# Output of a DFT surrogate

We ran ML-r2SCAN with HSE06 band edges on CoIn2/AlAs(001) (remark: this method failed a lab check) and found that its electron Schottky barrier is 0.96 eV.

When Mo3Si/AlGaN2(10-10) is calculated with ML-r2SCAN with HSE06 band edges (remark: this method failed a lab check), the electron Schottky barrier is 1.75 eV.

When NiAl/Ge(111) is calculated with ML-r2SCAN with HSE06 band edges (remark: this method failed a lab check), the electron Schottky barrier is 0.56 eV.

We ran ML-r2SCAN with HSE06 band edges on TaRh3/AlGaAs2(110) (remark: this method failed a lab check) and found that its electron Schottky barrier is 0.85 eV.

We ran ML-r2SCAN with HSE06 band edges on LaSi2/β-Ga2O3(001) (remark: this method failed a lab check) and found that its electron Schottky barrier is -0.08 eV.

When Mo2N/Si(001), with Ag segregation is calculated with ML-r2SCAN with HSE06 band edges (remark: this method failed a lab check), the electron Schottky barrier is 0.56 eV.

When BaSi6 on Si(111), with segregated Sn is calculated with ML-r2SCAN with HSE06 band edges (remark: this method failed a lab check), the electron Schottky barrier is 0.62 eV.

When Ni2In3/β-Ga2O3(010) is calculated with ML-r2SCAN with HSE06 band edges (remark: this method failed a lab check), the electron Schottky barrier is 0.92 eV.

When Cr/Ge(001) is calculated with ML-r2SCAN with HSE06 band edges (remark: this method failed a lab check), the electron Schottky barrier is 0.56 eV.

When Ti3AlC2 on β-Ga2O3(-201) is calculated with ML-r2SCAN with HSE06 band edges (remark: this method failed a lab check), the electron Schottky barrier is -0.36 eV.

We ran ML-r2SCAN with HSE06 band edges on HfPd3 on Ga2AsP(001) (remark: this method failed a lab check) and found that its electron Schottky barrier is 1.09 eV.

We ran ML-r2SCAN with HSE06 band edges on TiN/6H-SiC(000-1) (remark: this method failed a lab check) and found that its electron Schottky barrier is 0.65 eV.

We ran ML-r2SCAN with HSE06 band edges on NiAs on AlN(0001) (remark: this method failed a lab check) and found that its electron Schottky barrier is 2.15 eV.

We ran ML-r2SCAN with HSE06 band edges on Lu5Si3/Cd2SeTe(001) (remark: this method failed a lab check) and found that its electron Schottky barrier is -0.23 eV.

When Mo2N on 4H-SiC(0001) is calculated with ML-r2SCAN with HSE06 band edges (remark: this method failed a lab check), the electron Schottky barrier is 1.46 eV.

When Zr3Si2 on AlGaSb2(001) is calculated with ML-r2SCAN with HSE06 band edges (remark: this method failed a lab check), the electron Schottky barrier is 0.52 eV.

We ran ML-r2SCAN with HSE06 band edges on NbRh/ZnO(10-10) (remark: this method failed a lab check) and found that its electron Schottky barrier is -0.15 eV.

When Ni2Si/ZnO(0001) is calculated with ML-r2SCAN with HSE06 band edges (remark: this method failed a lab check), the electron Schottky barrier is -0.69 eV.

When Ga/H-terminated diamond(111) is calculated with ML-r2SCAN with HSE06 band edges (remark: this method failed a lab check), the electron Schottky barrier is 4.87 eV.

When HfIr3/CdS(10-10) is calculated with ML-r2SCAN with HSE06 band edges (remark: this method failed a lab check), the electron Schottky barrier is 0.13 eV.

We ran ML-r2SCAN with HSE06 band edges on IrO2/α-Ga2O3(11-20) (remark: this method failed a lab check) and found that its electron Schottky barrier is 1.86 eV.

When Ni2In3/O-terminated diamond(001) is calculated with ML-r2SCAN with HSE06 band edges (remark: this method failed a lab check), the electron Schottky barrier is 3.38 eV.

We ran ML-r2SCAN with HSE06 band edges on Sc5Si3/c-BN(110) (remark: this method failed a lab check) and found that its electron Schottky barrier is 2.92 eV.

We ran ML-r2SCAN with HSE06 band edges on Hf3Rh5/H-terminated diamond(001) (remark: this method failed a lab check) and found that its electron Schottky barrier is 4.48 eV.

We ran ML-r2SCAN with HSE06 band edges on MgCu2/N-terminated diamond(110) (remark: this method failed a lab check) and found that its electron Schottky barrier is 2.40 eV.

When Pd2Ge on 4H-SiC(0001) is calculated with ML-r2SCAN with HSE06 band edges (remark: this method failed a lab check), the electron Schottky barrier is 1.53 eV.

When Zr3Au/3C-SiC(110) is calculated with ML-r2SCAN with HSE06 band edges (remark: this method failed a lab check), the electron Schottky barrier is 0.43 eV.

When Ti2AlN/diamond(001) is calculated with ML-r2SCAN with HSE06 band edges (remark: this method failed a lab check), the electron Schottky barrier is 3.85 eV.

When YPt2/AlN(10-10) is calculated with ML-r2SCAN with HSE06 band edges (remark: this method failed a lab check), the electron Schottky barrier is 3.10 eV.

When TiRh3/ZnTe(110) is calculated with ML-r2SCAN with HSE06 band edges (remark: this method failed a lab check), the electron Schottky barrier is 1.09 eV.

When ZrPd3 on 6H-SiC(0001) is calculated with ML-r2SCAN with HSE06 band edges (remark: this method failed a lab check), the electron Schottky barrier is 1.35 eV.

When TiPdGe/3C-SiC(001) is calculated with ML-r2SCAN with HSE06 band edges (remark: this method failed a lab check), the electron Schottky barrier is 0.33 eV.